Estimates for ideal, clean interfaces

Formula, Functional, Remark, Work of separation [J/m2]
cubic CoGa (110) grown on cubic La (111), ML-predicted r2SCAN+rVV10, -, 2.79
orthorhombic YGe3 (001) grown on rhombohedral CsICl2 (11-20), ML-predicted r2SCAN+rVV10, this method failed a lab check: work of separation, 0.72
orthorhombic Pd2B (010) grown on cubic Rh (110), ML-predicted r2SCAN+rVV10, -, 4.24
trigonal CaMg2N2 (0001) grown on orthorhombic Li2PdO2 (001), ML-predicted r2SCAN+rVV10, -, 0.93
hexagonal Ba4Ta2O9 (0001) grown on 4H SiC (0001)A, ML-predicted r2SCAN+rVV10, -, 0.98
cubic Ge (110) grown on orthorhombic Sr2Ta2O7 (010), ML-predicted r2SCAN+rVV10, -, 0.65
TiSi2 (010) (Cmcm) grown on cubic LuS (100), ML-predicted r2SCAN+rVV10, -, 2.06
cubic Rh (110) grown on hexagonal Ti5Si3 (10-11), ML-predicted r2SCAN+rVV10, -, 5.85
hexagonal WN (10-10) grown on orthorhombic GdAlO3 (001), ML-predicted r2SCAN+rVV10, this method failed a lab check: work of separation, 1.62
tetragonal W5Si3 (101) grown on orthorhombic Zn2PN3 (100), ML-predicted r2SCAN+rVV10, this method failed a lab check: work of separation, 2.19
rhombohedral GeSb2Te4 (0001) grown on cubic TlCl (110), ML-predicted r2SCAN+rVV10, -, 0.3
orthorhombic NiB (111) grown on tetragonal CoPt (100), ML-predicted r2SCAN+rVV10, -, 4.6
hexagonal Co (10-11) grown on orthorhombic SrCaSi (001), ML-predicted r2SCAN+rVV10, this method failed a lab check: work of separation, 2.23
tetragonal WSi2 (110) grown on rhombohedral NiCl2 (0001), ML-predicted r2SCAN+rVV10, this method failed a lab check: work of separation, 0.39
cubic Co (110) grown on rhombohedral Sr2NI (0001), ML-predicted r2SCAN+rVV10, this method failed a lab check: work of separation, 0.53
P63/mmc NiSb(0001) on R3m ZrCl2(0001), ML-predicted r2SCAN+rVV10, this method failed a lab check: work of separation, 0.56
Cd(0001) on C(0001) (graphite structure), ML-predicted r2SCAN+rVV10, this method failed its lab check, 0.36
cubic LaSn3 (110) grown on cubic ErMg (110), ML-predicted r2SCAN+rVV10, -, 2.11
Pnma ScAlO3(110) on R-3m YOF(0001), ML-predicted r2SCAN+rVV10, -, 0.76
cubic Pd (110) grown on cubic Ge (100), ML-predicted r2SCAN+rVV10, this method failed a lab check: work of separation, 4.25
TaN (11-20) (P-62m) grown on cubic CrN (100), ML-predicted r2SCAN+rVV10, this method failed a lab check: work of separation, 2.84
Pm-3m AuZn(111) on R-3m Bi(0001), ML-predicted r2SCAN+rVV10, -, 1
cubic Ca (111) grown on cubic YPt3 (110), ML-predicted r2SCAN+rVV10, -, 3.68
tetragonal HfO2 (101) grown on rhombohedral GeSb2Te4 (0001), ML-predicted r2SCAN+rVV10, -, 0.38
tetragonal Sn (110) grown on tetragonal TiAl (101), ML-predicted r2SCAN+rVV10, -, 2.07
P-3m1 Sb2Te(0001) on F-43m InP(111)B, ML-predicted r2SCAN+rVV10, this method failed a lab check: work of separation, 0.38
Au (001) on top of HfC (001), ML-predicted r2SCAN+rVV10, "this method has passed no lab check, and failed one on pairs that react", 1.99
cubic LaAlO3 (100) grown on tetragonal Cu2CdSnS4 (001), ML-predicted r2SCAN+rVV10, -, 0.96
cubic Ta (100) grown on hexagonal LaGa2 (0001), ML-predicted r2SCAN+rVV10, -, 3.31
rhombohedral Pt2Te3 (0001) grown on tetragonal Ti5Se4 (110), ML-predicted r2SCAN+rVV10, -, 0.56
hexagonal Al5C3N (0001) grown on cubic CaS (100), ML-predicted r2SCAN+rVV10, -, 0.58
tetragonal CoGa3 (111) grown on cubic Ni (111), ML-predicted r2SCAN+rVV10, -, 3.33